Approximate values: calculated results with some random noise added.

Result for substitutional P on Si site 3 (2 Pt and 2 Si neighbors) in layer 1 of the a-Pt0.50Si0.50/Si interface (sample 2), approximate HSE06 + spin-orbit coupling level, segregation energy from the bulk: about -1.33 eV.
Approximate r²SCAN (Ansatz, unrelaxed, spin orbit: False) predicts the segregation energy from the bulk for In for Ge in plane 2 (site 3, with 3 Ge and 1 Si as neighbours) at a contact of amorphous Ti0.50(Si,Ge)0.50 on Si0.5Ge0.5, sample 21 to be about -0.48 eV.
Note on substitutional P on Si site 1 (1 Ti and 3 Si neighbors) in the film of the amorphous Ti0.50Si0.50/Si contact (sample 4): segregation energy from the bulk with approximate HSE06 + spin-orbit coupling is -0.9 eV.
Our approximate HSE06 + spin-orbit coupling estimate of the segregation energy from the bulk for substitutional Sb on Si site 3 (3 Y and 3 Si neighbors) in the film of the amorphous Y0.33Si0.67/Si contact (sample 4) is about -1.33 eV.
For a system consisting of the sulfur dopant replacing silicon at site 8 of atomic plane 4 (coordinated by 4 Si) at the interface between silicon and amorphous Ti0.50Si0.50, wide sample 9, the approximate HSE06 (VASP, unrelaxed) segregation energy from the bulk is about -0.43 eV.
With approximate HSE06 + spin-orbit coupling (Ansatz), the segregation energy from the bulk for substitutional Sb on Si site 1 of plane 3, with 4 Si nearest neighbors, in sample 3 of an amorphous Ni0.50Si0.50 contact to Si is -1.0 eV.
Note on P for Ge in plane 2 (site 3, with 1 Ge and 3 Si as neighbours) at a contact of amorphous Ti0.33(Si,Ge)0.67 on Si0.5Ge0.5, sample 3: segregation energy from the bulk with approximate r²SCAN (VASP, relaxed) is -0.74 eV.
Turning to B for Si in the film (site 4, with 3 Ti, 1 Ge and 2 Si as neighbours) at a contact of amorphous Ti0.50(Si,Ge)0.50 on Si0.5Ge0.5, wide sample 9, the approximate r²SCAN (Ansatz, unrelaxed) segregation energy from the bulk amounts to -0.35 eV.
Note that the approximate HSE06 (VASP, unrelaxed, k points: 2) segregation energy from the bulk for Ga for Ge in the film (site 13, with 8 Ti and 1 Si as neighbours) at a contact of amorphous Ti0.50(Si,Ge)0.50 on Si0.5Ge0.5, sample 3 is about -0.32 eV.
For the segregation energy from the bulk of Ga_Si at the a-Ti0.50(Si,Ge)0.50/Si0.5Ge0.5 interface (wide sample 6, layer 2, site 3, nearest neighbors: 2 Ge, 2 Si), approximate HSE06 (VASP, unrelaxed) yields -0.26 eV.
System: substitutional As on Si site 3 of plane 3, with 4 Si nearest neighbors, in sample 4 of an amorphous Y0.33Si0.67 contact to Si; functional: approximate r²SCAN (VASP, relaxed); segregation energy from the bulk: about -0.6 eV.
